Machine-learning estimates, not calculations

{"compound": "F-43m NbRuSb(110) on P-4m2 InGaSb2(112) [zincblende (110)]", "method": "ML-r2SCAN+rVV10", "work of separation [J/m²]": 2.1}
{"compound": "Mo3B2(100) deposited on cubic NbN(100)", "method": "ML-r2SCAN+rVV10", "work of separation [J/m²]": 4.6}
{"compound": "TaB2(0001) deposited on Pr2O2Te(103)", "method": "ML-r2SCAN+rVV10", "remark": "this method failed a lab check: work of separation", "work of separation [J/m²]": 1.85}
{"compound": "P63/mmc Re(10-10) on P63mc GaN(11-20)", "method": "ML-r2SCAN+rVV10", "remark": "this method failed a lab check: work of separation", "work of separation [J/m²]": 2.82}
{"compound": "Ni(001) bonded to ZrO2(110) (polar orthorhombic hafnia type)", "method": "ML-r2SCAN+rVV10", "remark": "this method failed a lab check: a work of adhesion's change between two substrates", "work of separation [J/m²]": 2.09}
{"compound": "I4/mcm Ir3Si(101) on P4mm PbTiO3(100)", "method": "ML-r2SCAN+rVV10", "remark": "this method failed a lab check: work of separation", "work of separation [J/m²]": 1.79}
{"compound": "GeS(100) deposited on ZrCoBi(110)", "method": "ML-r2SCAN+rVV10", "work of separation [J/m²]": 1.27}
{"compound": "TbMg(100) deposited on ZrC(100)", "method": "ML-r2SCAN+rVV10", "work of separation [J/m²]": 2.26}
{"compound": "Fm-3m LiBr(110) on P63/mmc MoS2(0001)", "method": "ML-r2SCAN+rVV10", "work of separation [J/m²]": 0.21}
{"compound": "Cr(110) deposited on BaBiO3(111)", "method": "ML-r2SCAN+rVV10", "remark": "this method failed a lab check: work of separation", "work of separation [J/m²]": 3.76}
{"compound": "P6/mmm MgB2(0001) on P-6m2 WC(10-10)", "method": "ML-r2SCAN+rVV10", "work of separation [J/m²]": 4.51}
{"compound": "CoAl(110) deposited on Sr2Nb2O7(010)", "method": "ML-r2SCAN+rVV10", "remark": "this method failed a lab check: work of separation", "work of separation [J/m²]": 0.87}
{"compound": "Cu3VS4(110) deposited on Li2Se(110)", "method": "ML-r2SCAN+rVV10", "work of separation [J/m²]": 0.82}
{"compound": "PdGe(111) deposited on NdHg(110)", "method": "ML-r2SCAN+rVV10", "work of separation [J/m²]": 2.34}
{"compound": "P4/mmm CoPt(101) on Cmmm Nb5B6(010)", "method": "ML-r2SCAN+rVV10", "work of separation [J/m²]": 4.7}
{"compound": "Cu2CdSnTe4(101) deposited on MgCl2(0001)", "method": "ML-r2SCAN+rVV10", "work of separation [J/m²]": 0.12}
{"compound": "ZrSiS(001) deposited on CoGe(100)", "method": "ML-r2SCAN+rVV10", "work of separation [J/m²]": 0.99}
{"compound": "CuAlTe2(110) deposited on AgCuS(010)", "method": "ML-r2SCAN+rVV10", "work of separation [J/m²]": 0.51}
{"compound": "Sr2TiO4(110) deposited on RbDyO2(10-11)", "method": "ML-r2SCAN+rVV10", "work of separation [J/m²]": 0.74}
{"compound": "TiAl(110) deposited on MgSiAs2(101)", "method": "ML-r2SCAN+rVV10", "remark": "this method failed a lab check: work of separation", "work of separation [J/m²]": 1.81}
{"compound": "YB4(100) deposited on ZrTe2(0001)", "method": "ML-r2SCAN+rVV10", "work of separation [J/m²]": 1.19}
{"compound": "FeAl3Si2(110) deposited on Al(111)", "method": "ML-r2SCAN+rVV10", "work of separation [J/m²]": 2.08}
{"compound": "cubic LaAlO3(110) deposited on CsCuO(100)", "method": "ML-r2SCAN+rVV10", "work of separation [J/m²]": 0.83}
{"compound": "Pt(001) bonded to molybdenum disilicide-type MoSi2(110)", "method": "ML-r2SCAN+rVV10", "remark": "this method has passed no lab check, and failed one on pairs that react", "work of separation [J/m²]": 4.71}
{"compound": "As(0001) deposited on RbLuO2(0001)", "method": "ML-r2SCAN+rVV10", "remark": "this method failed a lab check: work of separation", "work of separation [J/m²]": 0.34}
{"compound": "NiAl(110) deposited on PrPt2(110)", "method": "ML-r2SCAN+rVV10", "work of separation [J/m²]": 3.05}
{"compound": "MgPd(100) deposited on LiC(011)", "method": "ML-r2SCAN+rVV10", "remark": "this method failed a lab check: work of separation", "work of separation [J/m²]": 1.72}
{"compound": "PdCoO2(01-12) deposited on BP(111)B", "method": "ML-r2SCAN+rVV10", "remark": "this method failed a lab check: work of separation", "work of separation [J/m²]": 1.64}
{"compound": "ThRh3(100) deposited on YSF(10-10)", "method": "ML-r2SCAN+rVV10", "remark": "this method failed a lab check: work of separation", "work of separation [J/m²]": 1.9}
{"compound": "NbSi2(0001) deposited on ZrB2(10-11)", "method": "ML-r2SCAN+rVV10", "work of separation [J/m²]": 3.52}
{"compound": "Tl(0001) bonded to SrO-terminated cubic perovskite-type SrTiO3(001)", "method": "ML-r2SCAN+rVV10", "remark": "this method failed a lab check: a work of adhesion's change between two substrates", "work of separation [J/m²]": 0.49}
{"compound": "La2O2Te(103) deposited on LaCuOSe(100)", "method": "ML-r2SCAN+rVV10", "work of separation [J/m²]": 0.97}